Approximate values from a learned model for known or invented materials (not simulated directly):

ML-r2SCAN+rVV10 run on bilayer MgSb2Se4 (remark: this method failed a lab check) finished: interlayer separation energy = 0.29 J/m^2
ML-r2SCAN+rVV10 run on LiTaCl6 bilayer (remark: this method failed a lab check) finished: interlayer separation energy = 0.21 J/m^2
ML-r2SCAN+rVV10 run on NiSeO3 bilayer (remark: this method failed a lab check) finished: interlayer separation energy = 0.34 J/m^2
ML-r2SCAN+rVV10 run on bilayer CdNiSe4 (remark: this method failed a lab check) finished: interlayer separation energy = 0.44 J/m^2
ML-r2SCAN+rVV10 run on SnF4 bilayer (remark: this method failed a lab check) finished: interlayer separation energy = 0.47 J/m^2
ML-r2SCAN+rVV10 run on bilayer WSe2 (remark: this method failed a lab check) finished: interlayer separation energy = 0.35 J/m^2
ML-r2SCAN+rVV10 run on MoP2S6 bilayer (remark: this method failed a lab check) finished: interlayer separation energy = 0.25 J/m^2
ML-r2SCAN+rVV10 run on bilayer Bi4Te3S3 (remark: this method failed a lab check) finished: interlayer separation energy = 0.28 J/m^2